Machine-learning estimates, not calculations

estimated r²SCAN+rVV10 gives Cmcm Pd3S(111) deposited on Fm-3m CaSe(100) (remark: this method failed a lab check: work of separation) a work of interfacial separation of 1.26 J/m².